rhombohedral LaCuO2(01-12) covered by tetragonal Si3Ge(110) [diamond structure (100)] by ML-r2SCAN+rVV10 (remark: this method failed a lab check) -> W_sep 1.38 J m-2
Fm-3m LaS(100) on C2/m NbAs2(10-1) by ML-r2SCAN+rVV10 (remark: this method failed a lab check) -> W_sep 1.55 J m-2
cubic NdTe(100) covered by cubic LiF(100) by ML-r2SCAN+rVV10 (remark: this method failed a lab check) -> W_sep 0.32 J m-2
P63/mmc Pm(0001) on F-43m BeSe(110) by ML-r2SCAN+rVV10 (remark: this method failed a lab check) -> W_sep 1.47 J m-2
trigonal La2O3(01-11) covered by trigonal MgCl2(0001) by ML-r2SCAN+rVV10 (remark: this method failed a lab check) -> W_sep 0.26 J m-2
tetragonal ZrO2(101) covered by hexagonal Ti2InN(0001) by ML-r2SCAN+rVV10 (remark: this method failed a lab check) -> W_sep 2.59 J m-2
tetragonal LaOF(001) covered by tetragonal WB(001), coincidence cell 3 by ML-r2SCAN+rVV10 (remark: this method failed a lab check) -> W_sep 1.15 J m-2
cubic Si(111) covered by cubic SrHg(110), coincidence cell 2 by ML-r2SCAN+rVV10 (remark: this method failed a lab check) -> W_sep 2.05 J m-2
cubic SnF3(100) covered by cubic Si(111) by ML-r2SCAN+rVV10 (remark: this method failed a lab check) -> W_sep 1.28 J m-2
orthorhombic Si2N2O(110) covered by trigonal SrMg2N2(0001) by ML-r2SCAN+rVV10 (remark: this method failed a lab check) -> W_sep 2.56 J m-2
Pm-3m ScF3(110) on P63mc CdSe(0001)A by ML-r2SCAN+rVV10 (remark: this method failed a lab check) -> W_sep 0.64 J m-2
orthorhombic IrSi(010) covered by orthorhombic PdP2O6(210) by ML-r2SCAN+rVV10 (remark: this method failed a lab check) -> W_sep 1.70 J m-2
cubic Co(110) covered by orthorhombic MoP2(021) by ML-r2SCAN+rVV10 (remark: this method failed a lab check) -> W_sep 3.50 J m-2
rhombohedral RbLuO2(10-14) covered by cubic Na(110) by ML-r2SCAN+rVV10 (remark: this method failed a lab check) -> W_sep 0.37 J m-2
cubic BP(100) covered by tetragonal NbAs(101) by ML-r2SCAN+rVV10 (remark: this method failed a lab check) -> W_sep 2.60 J m-2
tetragonal SnO(001) covered by cubic NaCl(110) by ML-r2SCAN+rVV10 (remark: this method failed a lab check) -> W_sep 0.22 J m-2
cubic Si(100) covered by tetragonal NbP(001) by ML-r2SCAN+rVV10 (remark: this method failed a lab check) -> W_sep 3.60 J m-2
tetragonal LuVO4(100) covered by hexagonal Zn(0001) by ML-r2SCAN+rVV10 (remark: this method failed a lab check) -> W_sep 0.49 J m-2
cubic AlP(110) covered by rhombohedral Ga2O3(10-11) by ML-r2SCAN+rVV10 (remark: this method failed a lab check) -> W_sep 1.73 J m-2
tetragonal TaAs(001) covered by rhombohedral Y2C(10-14) by ML-r2SCAN+rVV10 (remark: this method failed a lab check) -> W_sep 3.24 J m-2
Fm-3m HfO2(110) on R-3c IrF3(01-12) by ML-r2SCAN+rVV10 (remark: this method failed a lab check) -> W_sep 2.10 J m-2
cubic CdO(100) covered by cubic Al(110) by ML-r2SCAN+rVV10 (remark: this method failed a lab check) -> W_sep 1.93 J m-2
rhombohedral AlF3(01-12) covered by tetragonal Ga2AsP(100) [zincblende (110)] by ML-r2SCAN+rVV10 (remark: this method failed a lab check) -> W_sep 0.47 J m-2
rhombohedral RbLaSe2(0001) covered by trigonal MgI2(0001) by ML-r2SCAN+rVV10 (remark: this method failed a lab check) -> W_sep 0.12 J m-2